Machine-learning estimates, not calculations

[ML-predicted r2SCAN+rVV10] P-3m1 ZrTe2(0001) on Pm-3m AuZn(111): separation work = 0.77 J m-2
[ML-predicted r2SCAN+rVV10] L12 TmIn3(110)/orthorhombic perovskite lanthanum chromite (001) interface (remark: this method failed a lab check: work of separation): separation work = 1.73 J m-2
[ML-predicted r2SCAN+rVV10] Fd-3m YPt2(110) on P6/mmm HfB2(10-11): separation work = 3.49 J m-2
[ML-predicted r2SCAN+rVV10] cubic lanthanum monotelluride (100)/tetragonal tellurium dioxide (101) interface (remark: this method failed a lab check: work of separation): separation work = 2.42 J m-2